# A fitted model's guesses for materials that may not exist (not calculations)

crystal & symmetry & functional & work function [eV] \\
\hline
AuVSb (0 0 1) & P4/nmm, #129 & ML-r²SCAN+rVV10 & 4.6 \\
Ru$_{7}$La$_{3}$ (0 0 1) & P2$_{1}$/m, #11 & ML-r²SCAN & 2.5 \\
Ga$_{2}$U (0 0 1) & P4/nmm, #129 & ML-r²SCAN+rVV10 & 3.7 \\
Ga$_{7}$Rh$_{3}$ (2 1 1) & Im$\bar{3}$m, #229 & ML-r²SCAN & 4.3 \\